Compound, Space group, Case, Theory, Remark, Result
AlS(SH), #160, -, ML-r2SCAN+rVV10, -, bulk modulus K 39.9 GPa
Ca7Tl3N2, Cmmm, (010) surface, ML-DFT (PBEsol), -, surface energy per unit area 0.68 J m⁻²
Mo3Pt on amorphous SiO2, -, -, ML-DFT (r2SCAN), a learned potential made the glass, unrelaxed W_ad 1.34 J m⁻²
La, P63/mmc, dilute Ti solute, ML-DFT (r2SCAN), -, solution energy referenced to the solute's elemental chemical potential 0.84 eV
amorphous Ni32P39B29, -, -, ML-DFT (r2SCAN), a learned potential made the glass, density 4.85 g/cm^3
Cu3Au(111)–1L-WSi2N4 interface, -, -, ML-r2SCAN+rVV10, -, work per unit area to rigidly separate the interface 0.45 J m⁻²
amorphous Ge7P14Se67Si12, -, -, ML-DFT (r2SCAN), a learned potential made the glass, static relative permittivity 7.7
Ba2Sr3In10Ge10, P-3m1, -, ML-DFT (r2SCAN), -, predicted bandgap energy 0.00 eV
ZnGeO3, R-3, Ga on Zn's site, ML-r2SCAN with HSE06 band edges, further charges may be stable, charge-state transition level (+/0) referenced to the VBM 4.45 eV
Ni9Sb2Pd3N, #187, (10-11) surface, ML-DFT (r2SCAN), -, surface energy per unit area 1.46 J m⁻²
Sr8O7(O2), #71, "(100) surface, from the bulk band edges", ML-hybrid DFT (HSE06), -, ionization potential (IP) 4.43 eV
"amorphous Ta2O5-MgO-TeO2 (33.6 mol% MgO and 20.4 mol% TeO2, balance Ta2O5)", -, -, ML-DFT (r2SCAN), a learned potential made the glass, static relative permittivity 17.1
Fe7Si8Ir7, #166, -, ML-DFT (r2SCAN), without LO-TO splitting, highest-frequency Γ mode without LO–TO splitting 414 cm-1
IrRh6PdSi4, #215, -, ML-DFT (r2SCAN), -, G 84 GPa
holmium orthoarsenate (HoAsO4), #141, "Br substituting for O (BrO), in the growth that favours it most", ML-r2SCAN with HSE06 band edges, further charges may be stable, defect formation energy with E_F halfway between the VBM and CBM 2.77 eV
Y0.5Bi0.5ScO3/Sr0.5Pb0.5TiO3 heterojunction on LaScO3(001), -, -, an ML model of a dielectric-dependent hybrid with spin–orbit coupling, this method failed a lab check, ΔE_v (Y0.5Bi0.5ScO3 relative to Sr0.5Pb0.5TiO3) -0.15 eV